Formula & Symmetry & Functional & Sunlight absorbed by an opaque piece [%] \\
\hline
monoclinic Th3Au2Bi4 & C2/m, #12 & ML-r2SCAN+rVV10 & 46.2 \\
monoclinic Mg3Si2GePd16 & C2/m, #12 & ML-r²SCAN & 37.4 \\
tetragonal Hf2Ti10Zn7Ag & P4/mmm, #123 & ML-r²SCAN & 41.9 \\
orthorhombic Al8Cu4Sn4Ir & Amm2, #38 & ML-r²SCAN & 32.2 \\
tetragonal Ba2Zn3Ga4Mg & P-4m2, #115 & ML-r²SCAN & 39.6 \\
tetragonal CaRhIrGe2 & I-4m2, #119 & ML-r²SCAN & 49.0 \\
orthorhombic Ca2CuNiN2 & Pmmm, #47 & ML-r²SCAN & 61.9 \\
rhombohedral Tm3NiAu3 & R3m, #160 & ML-r²SCAN & 38.0 \\
rhombohedral Ca3Ti5Cu9Bi4 & R-3, #148 & ML-r²SCAN & 50.1 \\
SrLa2Ag12Pt18 & Cm & ML-r²SCAN & 37.3 \\
rhombohedral BaSrIrSi & R3m, #160 & ML-r2SCAN+rVV10 & 47.8 \\
Sr5Sn2Bi6 & C2/c & ML-r2SCAN+rVV10 & 55.2 \\
tetragonal CaNi4Zn8 & I4/mmm, #139 & ML-r²SCAN & 34.1 \\
tetragonal TaPdAl2 & I4/mmm, #139 & ML-r²SCAN & 44.6 \\
cubic Zn3Ni2Mo9Ir9Rh & I-43m, #217 & ML-r²SCAN & 34.9 \\
orthorhombic Ca5YSb6 & Immm, #71 & ML-r²SCAN & 48.7 \\
Pd3PtBi4 & Cm & ML-r²SCAN & 31.7 \\
tetragonal YLi2AlN & P4/mmm, #123 & ML-r²SCAN & 54.3 \\
orthorhombic Ba3CaZr2AsP3 & Ibam, #72 & ML-r2SCAN+rVV10 & 68.6 \\
LaZn2P2 & P-3m1 & ML-r²SCAN & 58.2 \\
hexagonal Hf6VSb2 & P-62m, #189 & ML-r²SCAN & 44.0 \\
Zr3Zn9In2 & Immm & ML-r²SCAN & 44.1 \\
Sr4AgIn & C2/c & ML-r²SCAN & 37.3 \\
tetragonal HfScPt2 & P4/mmm, #123 & ML-r²SCAN & 35.0 \\
orthorhombic CaAuIn & Pnma, #62 & ML-r²SCAN & 38.8 \\
Sr4MgIn2Ag2 & P4/mmm & ML-r²SCAN & 34.8 \\
tetragonal Sc3HfGa2 & P4/mmm, #123 & ML-r²SCAN & 43.2 \\
YGa2Si & R3m & ML-r²SCAN & 38.2 \\
tetragonal Y2Au4ZnSi3 & P-4m2, #115 & ML-r²SCAN & 43.8 \\
orthorhombic Pd5Cu2Ga & Pbam, #55 & ML-r²SCAN & 34.0 \\
tetragonal Y3MgGa12 & P4/mmm, #123 & ML-r²SCAN & 24.4 \\
monoclinic TiIrAg3 & P21/m, #11 & ML-r²SCAN & 40.9 \\